- monoclinic BaPtPdIn5 [Cm]: ML-r2SCAN meta-GGA imaginary part of the interband dielectric function at 1 eV 44.0
- monoclinic Zn3GaCu6Ni4Sn2 [C2/m]: ML-r2SCAN meta-GGA imaginary part of the interband dielectric function at 1 eV 17.2
- Sr6Zr2NS [Fm-3m]: ML-r2SCAN+rVV10 imaginary part of the interband dielectric function at 1 eV 12.5
- monoclinic Sr2Fe4AgGe3 [C2/m]: ML-r2SCAN meta-GGA imaginary part of the interband dielectric function at 1 eV 25.6
- Sc8C3OS3 [R-3m]: ML-r2SCAN meta-GGA imaginary part of the interband dielectric function at 1 eV 7.2
- tetragonal HfPd4Zn2Ga [P4/mmm]: ML-r2SCAN meta-GGA imaginary part of the interband dielectric function at 1 eV 17.7
- Ca2GaAg4Sn36Ru8 [P4mm]: ML-r2SCAN meta-GGA imaginary part of the interband dielectric function at 1 eV 39.3
- hexagonal V4IrGaC2 [P-6m2]: ML-r2SCAN meta-GGA imaginary part of the interband dielectric function at 1 eV 45.5
- tetragonal Sr5PdIn4 [P4/mmm]: ML-r2SCAN meta-GGA imaginary part of the interband dielectric function at 1 eV 18.4
- cubic NbNi4Li [F-43m]: ML-r2SCAN meta-GGA imaginary part of the interband dielectric function at 1 eV 67
- monoclinic TiNbWIr [Cm]: ML-r2SCAN meta-GGA imaginary part of the interband dielectric function at 1 eV 52.8
- cubic La4Ni3IrPt2 [I-43m]: ML-r2SCAN meta-GGA imaginary part of the interband dielectric function at 1 eV 33.7
- Sc4Pd2AuIn [R-3m]: ML-r2SCAN meta-GGA imaginary part of the interband dielectric function at 1 eV 15.7
- Pd2AsTe3 [P-3m1]: ML-r2SCAN meta-GGA imaginary part of the interband dielectric function at 1 eV 58
- tetragonal PdIrMg6 [P4/mmm]: ML-r2SCAN meta-GGA imaginary part of the interband dielectric function at 1 eV 26.0
- tetragonal Sr2Pd3IrGa4 [P-4m2]: ML-r2SCAN meta-GGA imaginary part of the interband dielectric function at 1 eV 40.4
- Sr3Mg3In8 [C2/m]: ML-r2SCAN meta-GGA imaginary part of the interband dielectric function at 1 eV 40.1
- hexagonal Sc2CoNi3 [P63/mmc]: ML-r2SCAN meta-GGA imaginary part of the interband dielectric function at 1 eV 50.8
- YZrSb [P4/nmm]: ML-r2SCAN+rVV10 imaginary part of the interband dielectric function at 1 eV 20.1
- TiPtBeAl [F-43m]: ML-r2SCAN meta-GGA imaginary part of the interband dielectric function at 1 eV 17.2
- tetragonal La2CoPtN [P4/mmm]: ML-r2SCAN meta-GGA imaginary part of the interband dielectric function at 1 eV 22.6
- tetragonal LaPdMnP2 [I-4m2]: ML-r2SCAN meta-GGA imaginary part of the interband dielectric function at 1 eV 21.1
- hexagonal Ba3SrSc3 [P63/mmc]: ML-r2SCAN meta-GGA imaginary part of the interband dielectric function at 1 eV 29.0
- tetragonal Ta2Zn12Cd3W16S12 [I4/mmm]: ML-r2SCAN meta-GGA imaginary part of the interband dielectric function at 1 eV 12.2